Values estimated by a neural network for known or invented materials:

[ML-DFT-r2SCAN] monoclinic Ni4Fe4Sc2La3As6 [C2/m]: plasma frequency = 1.38 eV
[ML-DFT-r2SCAN] cubic HfMgGe4 [F-43m]: plasma frequency = 4.82 eV
[ML-DFT-r2SCAN] Pd7CuAs2 [I4/mmm]: plasma frequency = 4.53 eV
[ML-r2SCAN+rVV10] hexagonal Al2Co2Te5 [P6_3/mmc]: plasma frequency = 1.31 eV
[ML-DFT-r2SCAN] orthorhombic Pd5Sn6Mn9Zr2Y [Immm]: plasma frequency = 1.90 eV
[ML-DFT-r2SCAN] Sr2Mg3Al [P63/mmc]: plasma frequency = 3.35 eV
[ML-DFT-r2SCAN] monoclinic Co2YBN5 [Cm]: plasma frequency = 1.55 eV
[ML-DFT-r2SCAN] rhombohedral Pb7Ir3Sc [R-3c]: plasma frequency = 2.47 eV
[ML-r2SCAN, from the Fermi surface] HgN [P63/mmc]: mean plasma frequency = 4.56 eV
[ML-DFT-r2SCAN] tetragonal PtInUGe2 [I-4m2]: plasma frequency = 2.31 eV
[ML-DFT-r2SCAN] monoclinic RhCa2 [C2/m]: plasma frequency = 2.84 eV
[ML-DFT-r2SCAN] cubic InGaAu [F-43m]: plasma frequency = 7.83 eV
[ML-DFT-r2SCAN] orthorhombic Pt4Co5Zn6Ba2 [Cmcm]: plasma frequency = 2.65 eV
[ML-DFT-r2SCAN] hexagonal Ni3Ta [P-6m2]: plasma frequency = 3.83 eV
[ML-r2SCAN+rVV10] Tl5CeO4 [Cmmm]: plasma frequency = 1.75 eV
[ML-r2SCAN, from the Fermi surface] Y2AgIr2 [Immm]: mean plasma frequency = 3.89 eV
[ML-DFT-r2SCAN] orthorhombic Au2Pt13Zn4Mg3Y3 [Cmmm]: plasma frequency = 4.23 eV
[ML-DFT-r2SCAN] trigonal Ta4TiB10 [P-3]: plasma frequency = 6.48 eV
[ML-r2SCAN+rVV10] monoclinic In3ZrSiTeSe6 [P2_1/m]: plasma frequency = 1.78 eV
[ML-r2SCAN, from the Fermi surface] orthorhombic Os5Ni15Zn4 [I222]: mean plasma frequency = 2.51 eV
[ML-DFT-r2SCAN] hexagonal AlGaNi4C2 [P-6m2]: plasma frequency = 4.34 eV
[ML-DFT-r2SCAN] tetragonal Co2CaAsP [I4mm]: plasma frequency = 4.14 eV
[ML-DFT-r2SCAN] tetragonal Al9Cu2Ag [I4_1/amd]: plasma frequency = 5.75 eV
[ML-DFT-r2SCAN] cubic NiCoSc2 [Fm-3m]: plasma frequency = 4.85 eV